Surrogate-model predictions

compound	functional	remark	ideal work of separation [J m-2]
Sr(001) on Cu2O(111) (cuprite structure)	ML-estimated r2SCAN+rVV10	this method failed a lab check: a work of adhesion's change between two substrates	2.21
LaH2(111) (Fm-3m)/PrSF(001) (P4/nmm)	ML-estimated r2SCAN+rVV10	this method failed a lab check: work of separation	1.07